Predictions of a model fitted to DFT for materials that may not exist (not first-principles results)

Crystal	Symmetry	Method	Predicted band-gap energy [eV]
Al$_4$Pt$_5$	I4/mmm	ML-r²SCAN	0.00
MoMgCa$_2$O$_6$	R3	ML-r²SCAN	2.96
SnCd$_2$Ni$_3$	P6/mmm	ML-r²SCAN	0.00
Ir$_3$ReLu$_2$	P6$_3$/mmc	ML-r²SCAN	0.00
OsBr$_4$	P2/c	ML-r²SCAN+rVV10	0.42
Ti$_2$VTa$_5$	Pmc2$_1$	ML-r²SCAN	0.00
Co$_{10}$InHf$_8$Ca	P4/mmm	ML-r²SCAN	0.00
PbMgRbCsF$_6$	P1	ML-r²SCAN	5.44